Learned estimates of DFT results for possibly hypothetical materials (not calculations).

compound	symmetry	theory	formation energy [eV/atom]
orthorhombic Ba₅Ta₈Te₉	Cmmm	ML-DFT (PBEsol)	-0.85
hexagonal HfN₂SnZr₄	P-6m2	ML-DFT (r2SCAN)	-1.18